Machine-learning estimates for possibly hypothetical materials (not simulated directly).

We ran ML-r2SCAN+rVV10 on W (110) on CaWO4 (001) (scheelite type) (remark: this method failed a lab check) and found that its Wad (capped at 2γ_metal) is 1.37 J m-2. When Ti3Ag2Al4 (space group P-3m1) is calculated with ML-r2SCAN, the ε2 at 633 nm is 18.6. When orthorhombic ordered Sr0.4Ca0.6HfO3 (space group Pnma) is calculated with ML-r2SCAN, the universal elastic anisotropy index is 0.056. We ran ML-r2SCAN on orthorhombic BaCo2CuB2 (space group Fmmm) and found that its absolute DOS spin polarization at EF is 0.6 %.